Estimates from a network trained on simulations (not simulated directly):

ML-r2SCAN+rVV10 with HSE06 band edges run on single-layer GeSe on a MoSi2(110) electrode (remark: this method failed a lab check) finished: n-type barrier height = 0.76 eV
ML-r2SCAN+rVV10 with HSE06 band edges run on single-layer ZrS2 on a NiSi2(111) electrode (remark: this method failed a lab check) finished: n-type barrier height = 0.41 eV